A fitted model's guesses for real and hypothetical materials.

At the ML-hybrid DFT (HSE06) level, CrZrNbO6 (space group P42nm) shows a clamped-ion dielectric permittivity ε(∞) of 5.04. At the ML-DFT (r2SCAN) level, Ag2Pt(SO4)2 (space group P-1) shows a clamped-ion dielectric permittivity ε(∞) of 3.35. At the ML-hybrid DFT (HSE06) level, Y3InO6 (space group R-3) shows a clamped-ion dielectric permittivity ε(∞) of 3.61. According to ML-hybrid DFT (HSE06), RhVO4 (space group Imma) has a clamped-ion dielectric permittivity ε(∞) of 7.04. According to ML-hybrid DFT (HSE06), Ca2In2MgTi3O12 (space group P1) has a clamped-ion dielectric permittivity ε(∞) of 4.51. At the ML-DFT (r2SCAN) level, BaSi2O5 (space group Pbam) shows a high-frequency dielectric constant ε_∞ (r2SCAN) of 3.24. According to ML-DFT (r2SCAN), Sr6HfSe8 (space group Fm-3m) has a clamped-ion dielectric permittivity ε(∞) of 4.82. At the ML-DFT (r2SCAN) level, KLaMgZnTe2O10 (space group C2/m) shows a clamped-ion dielectric permittivity ε(∞) of 3.68. At the ML-HSE06, on the structure from r²SCAN level, Y2MgHfO6 (space group R3c) shows a clamped-ion dielectric permittivity ε(∞) of 3.69. At the ML-DFT (r2SCAN) level, Ta2Si4O13 (space group P321) shows a clamped-ion dielectric permittivity ε(∞) of 2.99. At the ML-hybrid DFT (HSE06) level, CaPO3F (space group P21/c) shows a clamped-ion dielectric permittivity ε(∞) of 2.47. According to ML-DFT (r2SCAN), RbGaH3 (space group P21) has a high-frequency dielectric constant ε_∞ (r2SCAN) of 2.96. According to ML-r²SCAN and r²SCAN+rVV10, SnCu2GeSe4 (space group P3121) has a clamped-ion dielectric permittivity ε(∞) of 14.0. According to ML-HSEsol, Sr2CdO2Cl2 (space group C2/m) has a clamped-ion dielectric permittivity ε(∞) of 3.20. According to ML-DFT (r2SCAN), Sc2CO (space group P63mc) has a high-frequency dielectric constant ε_∞ (r2SCAN) of 9.9. According to ML-hybrid DFT (HSE06), CuMgAlTe3 (space group P222) has a clamped-ion dielectric permittivity ε(∞) of 6.63. According to ML-HSE06, on the structure from r²SCAN, BaMgO2 (space group P3121) has an ε_∞ (HSE06) of 3.22. According to ML-r²SCAN and r²SCAN+rVV10, RbTlS (space group Cmcm) has a clamped-ion dielectric permittivity ε(∞) of 5.37. At the ML-hybrid DFT (HSE06) level, SrNb2O6 (space group P-31m) shows a clamped-ion dielectric permittivity ε(∞) of 3.82. According to ML-DFT (r2SCAN), In2B4IrRhO12 (space group C2/c) has a clamped-ion dielectric permittivity ε(∞) of 4.64. According to ML-hybrid DFT (HSE06), BaY2PdO5 (space group P4/mbm) has a clamped-ion dielectric permittivity ε(∞) of 4.66. According to ML-DFT (r2SCAN), LiCdNbS4 (space group I-4) has a high-frequency dielectric constant ε_∞ (r2SCAN) of 5.20. At the ML-hybrid DFT (HSE06) level, GaVO4 (space group P2/c) shows a clamped-ion dielectric permittivity ε(∞) of 5.65. At the ML-hybrid DFT (HSE06) level, Na2Si2O5 (space group P2/c) shows a clamped-ion dielectric permittivity ε(∞) of 2.26. According to ML-DFT (r2SCAN), Rb2Mg3Te4 (space group C222) has a high-frequency dielectric constant ε_∞ (r2SCAN) of 4.53. According to ML-r²SCAN and r²SCAN+rVV10, CaSn(CO3)2 (space group P-1) has a clamped-ion dielectric permittivity ε(∞) of 3.30. At the ML-HSE06, on the structure from r²SCAN+U level, Cs3IO5 (space group P4/nmm) shows a clamped-ion dielectric permittivity ε(∞) of 2.75. At the ML-HSE06, on the structure from r²SCAN+U level, Au2Zr2SnO8 (space group Pm) shows a clamped-ion dielectric permittivity ε(∞) of 5.37. At the ML-hybrid DFT (HSE06) level, TiSi31 (space group I-43m) shows a clamped-ion dielectric permittivity ε(∞) of 12.0. At the ML-hybrid DFT (HSE06) level, Sr3SnSe4 (space group Cmmm) shows a clamped-ion dielectric permittivity ε(∞) of 6.15. At the ML-hybrid DFT (HSE06) level, K3La(CO3)3 (space group Ama2) shows a clamped-ion dielectric permittivity ε(∞) of 2.48. According to ML-DFT (r2SCAN), KNaPa2Ge2O10 (space group P-1) has a clamped-ion dielectric permittivity ε(∞) of 3.31.